Machine-learning estimates for known or invented materials (not first-principles results)

formula  space group  theory  valence spin splitting coefficient α [eV Å]
BaAg2GaTe3Br  Cm  ML-r2SCAN + SOC  0.3888
barium strontium tin oxide BaSrSnO4  P-3m1, trigonal  ML-r2SCAN + SOC  0.0000